Ge–As–Sb–Se glass (21 at.% Ge, 41 at.% As, 13 at.% Sb and 25 at.% Se) by ML-DFT (r2SCAN) (remark: a learned potential made the glass) → static dielectric constant ε0 18.5
amorphous Nb54Hf46 oxide by ML-DFT (r2SCAN) (remark: a learned potential made the glass) → static dielectric constant ε0 20.3
La-B-O-N glass (cation ratio La:B = 52:48, N/(N+O) = 0.11) by ML-DFT (r2SCAN) (remark: a learned potential made the glass) → static dielectric constant ε0 16.6
SiZrKOx glass (Si:Zr:K = 45:37:18) by ML-DFT (r2SCAN) (remark: a learned potential made the glass) → static dielectric constant ε0 9.4
LaAlScOx glass (La:Al:Sc = 57:30:13) by ML-DFT (r2SCAN) (remark: a learned potential made the glass) → static dielectric constant ε0 20.2
amorphous Ni43Lu34Hf23 oxide by ML-DFT (r2SCAN) (remark: a learned potential made the glass) → static dielectric constant ε0 16.1
AlSiCaOx glass (Al:Si:Ca = 56:27:17) by ML-DFT (r2SCAN) (remark: a learned potential made the glass) → static dielectric constant ε0 7.6
amorphous Si43Se57 by ML-DFT (r2SCAN) (remark: a learned potential made the glass) → static dielectric constant ε0 6.93
TiSrZnBOx glass (Ti:Sr:Zn:B = 32:31:19:18) by ML-DFT (r2SCAN) (remark: a learned potential made the glass) → static dielectric constant ε0 13.8
amorphous C40Si28H27B5 at 2.181 g/cm³ by ML-DFT (r2SCAN) (remark: a learned potential made the glass) → static dielectric constant ε0 7.7
amorphous Si77Mg17La6 oxide by ML-DFT (r2SCAN) (remark: a learned potential made the glass) → static dielectric constant ε0 5.77
Sb–Te–S glass (55 at.% Sb, 32 at.% Te and 13 at.% S) by ML-DFT (r2SCAN) (remark: a learned potential made the glass) → static dielectric constant ε0 41.8
tantalum zirconium aluminum oxide glass (Zr/(Ta+Zr+Al) = 0.07, Al/(Ta+Zr+Al) = 0.06) by ML-DFT (r2SCAN) (remark: a learned potential made the glass) → static dielectric constant ε0 18.1
amorphous B55C15H30 at 1.436 g/cm³ by ML-DFT (r2SCAN) (remark: a learned potential made the glass) → static dielectric constant ε0 6.68
SnAlPOx glass (Sn:Al:P = 50:37:13) by ML-DFT (r2SCAN) (remark: a learned potential made the glass) → static dielectric constant ε0 10.9
GaTaHfOx glass (Ga:Ta:Hf = 49:35:16) by ML-DFT (r2SCAN) (remark: a learned potential made the glass) → static dielectric constant ε0 14.2
ZrLaTiOx glass (Zr:La:Ti = 68:22:10) by ML-DFT (r2SCAN) (remark: a learned potential made the glass) → static dielectric constant ε0 24.3
amorphous Zn82In13Sr5 oxide by ML-DFT (r2SCAN) (remark: a learned potential made the glass) → static dielectric constant ε0 12.8
Al-Hf-O-N glass (cation ratio Al:Hf = 71:29, N/(N+O) = 0.09) by ML-DFT (r2SCAN) (remark: a learned potential made the glass) → static dielectric constant ε0 12.0
amorphous Al61Si29Zr10 oxide by ML-DFT (r2SCAN) (remark: a learned potential made the glass) → static dielectric constant ε0 8.0
Ge-Hf-O-N glass (cation ratio Ge:Hf = 85:15, N/(N+O) = 0.06) by ML-DFT (r2SCAN) (remark: a learned potential made the glass) → static dielectric constant ε0 7.9
Ge–Si–Te–Se glass (15 at.% Ge, 39 at.% Si, 21 at.% Te and 25 at.% Se) by ML-DFT (r2SCAN) (remark: a learned potential made the glass) → static dielectric constant ε0 12.1
In–Ge–Si–Se glass (13 at.% In, 16 at.% Ge, 17 at.% Si and 54 at.% Se) by ML-DFT (r2SCAN) (remark: a learned potential made the glass) → static dielectric constant ε0 14.8
Sn-In-O glass (cation ratio Sn:In = 57:43) by ML-DFT (r2SCAN) (remark: a learned potential made the glass) → static dielectric constant ε0 15.4
amorphous Zr64Hf36 oxynitride with 28% N by ML-DFT (r2SCAN) (remark: a learned potential made the glass) → static dielectric constant ε0 26.0
SiPHfZrOx glass (Si:P:Hf:Zr = 67:14:13:6) by ML-DFT (r2SCAN) (remark: a learned potential made the glass) → static dielectric constant ε0 5.30
amorphous Ta39W28Sr20Ti13 oxide by ML-DFT (r2SCAN) (remark: a learned potential made the glass) → static dielectric constant ε0 14.4
amorphous Al64Si17Lu13Ba6 oxide by ML-DFT (r2SCAN) (remark: a learned potential made the glass) → static dielectric constant ε0 8.6
Si-Ba-Nb-O-N glass (cation ratio Si:Ba:Nb = 47:28:25, N/(N+O) = 0.11) by ML-DFT (r2SCAN) (remark: a learned potential made the glass) → static dielectric constant ε0 11.2
amorphous Na52Si45Fe3 oxynitride with 50% N by ML-DFT (r2SCAN) (remark: a learned potential made the glass) → static dielectric constant ε0 8.0
AlLaSrOx glass (Al:La:Sr = 59:33:8) by ML-DFT (r2SCAN) (remark: a learned potential made the glass) → static dielectric constant ε0 14.3
HfAlZrTaOx glass (Hf:Al:Zr:Ta = 58:16:15:11) by ML-DFT (r2SCAN) (remark: a learned potential made the glass) → static dielectric constant ε0 18.4